- Rb2Ta2S2IBr2 (space group Pmn21): ML-DFT-HSE06 predicted band gap E_g 0.3 eV
- BaGa₄Ti₄O₁₅ (space group P-3, trigonal): ML-G0W0 with spin-orbit coupling predicted band gap E_g 5.6 eV
- K₂LaYS₄ (space group Ima2, orthorhombic): ML-DFT-HSE06 predicted band gap E_g 3.3 eV
- RbAg₃Sn₈Br₅Cl₁₅ (space group I4/mcm, tetragonal): ML-DFT-HSE06 predicted band gap E_g 3.2 eV
- K2Cu2TiS4 (space group P42/mcm): ML-G0W0 with spin-orbit coupling predicted band gap E_g 2.9 eV
- Fr₆Li₃YIn₂Br₁₈ (space group Cc, monoclinic): ML-DFT-HSE06 predicted band gap E_g 3.8 eV
- Cs₂Ce(PS₄)₂ (space group P-3m1, trigonal): ML-DFT-HSE06 predicted band gap E_g 1.9 eV
- Li₃InGa₂Ge₆S₁₈ (space group P-1, triclinic): ML-HSEsol predicted band gap E_g 3.2 eV
- Ba₄RaTiNb₂O₁₂ (space group P-1, triclinic): ML-DFT-HSE06 predicted band gap E_g 4.0 eV
- BaPbHf2(BO3)4 (space group P-1): ML-DFT-HSE06 predicted band gap E_g 5.7 eV
- CsTl₄Cl₅ (space group Immm, orthorhombic): ML-DFT-HSE06 predicted band gap E_g 3.6 eV
- CaMg3Cr3H12 (space group Im-3): ML-DFT-HSE06 predicted band gap E_g 0.0 eV
- Na₉ScMo₆O₂₄ (space group R-3, rhombohedral): ML-DFT-HSE06 predicted band gap E_g 5.7 eV
- K6Ag3Bi2Te3As3O20 (space group P-31c): ML-DD-r2SCANH with spin-orbit coupling predicted band gap E_g 4.2 eV
- Nd₄C₃O₄ (space group P4/ncc, tetragonal): ML-DD-RSH-CAM with spin-orbit coupling (remark: 4f levels left out) predicted band gap E_g 2.5 eV
- Ba₂SrSn₃O₉ (space group P-1, triclinic): ML-DFT-HSE06 predicted band gap E_g 3.4 eV
- Ca₂ZrCrLa₂O₁₀ (space group P6₃/mmc, hexagonal): ML-DFT-HSE06 predicted band gap E_g 2.2 eV
- ZnAl₃ZrN₅ (space group P2₁, monoclinic): ML-DFT-HSE06 predicted band gap E_g 4.3 eV
- SrPdO₂ (space group C2/m, monoclinic): ML-GW (G₀W₀@r2SCAN) predicted band gap E_g 2.8 eV
- RuGa (space group P2₁3, cubic): ML-HSE06 with spin-orbit coupling predicted band gap E_g 0.1 eV
- Ba₃Ru₂O₇ (space group Cmmm, orthorhombic): ML-DFT-HSE06 predicted band gap E_g 0.0 eV
- SrRuBN (space group P4/nmm): ML-DFT-HSE06 predicted band gap E_g 0.0 eV
- Zr₁₂Te₂₃ (space group P31m, trigonal): ML-DFT-HSE06 predicted band gap E_g 0.0 eV
- Ag₂SrO₂ (space group C2/c, monoclinic): ML-G0W0 with spin-orbit coupling predicted band gap E_g 2.6 eV